crystal & symmetry & theory & ΔEf with SOC [eV/atom] \\
\hline
IrRh2Mo & Ama2, No. 40 & ML-DFT-r2SCAN & -0.30 \\